Compound; Symmetry; Method; Result
SrZr4Mn4B7O24; R3, No. 146; ML-r2SCAN+U, with HSE06's ε∞; static dielectric constant 13
Zr4NiGa3; Pmm2; ML-r²SCAN; plasma frequency 3.1 eV